A machine-learned model estimated all of the following values to approximate the stated functional; they are not calculations or measurements. Some random noise has been added.

Evaluating the pair binding energy (positive = bound) for neutral pair from neutral constituents for the complex formed by a Pd dopant on a Si site and a vacancy on the N sublattice in sinoite (Si2N2O) with ML-predicted DFT-HSE06 gives 4.7 eV.
The value we adopt for the ML-predicted DFT-HSE06 complex binding energy (neutral pair from neutral constituents, isolated defects minus complex) of interstitial Fe next to interstitial Pd in zinc-blende ZnS (F-43m) is 1.5 eV.
The binding energy (positive if they attract) (between neutral defects) for a complex of substitutional bismuth on the cerium site and substitutional arsenic on the oxygen site in ceria (CeO<sub>2</sub>) (Fm-3m), according to ML-predicted DFT-HSE06, is 2.3 eV.
Using ML-predicted DFT-HSE06, we find that the complex binding energy (isolated defects minus complex) for neutral pair from neutral constituents for a pair made of substitutional Nb and substitutional vanadium in cubic diamond (carbon) is about 2.2 eV.
Going by ML-predicted DFT-HSE06, the E_b (neutral defects, energy released on pairing) for a nearest-neighbor Ge_{Sc}–Pt_{i} pair in C-type Sc2O3 should be about 2.1 eV.
